| compound | space group | method | hole effective mass mp* [m0] |
|---|---|---|---|
| C6H6BrNO2 | P2_1/c, #14 | ML-r²SCAN+rVV10 | 6 |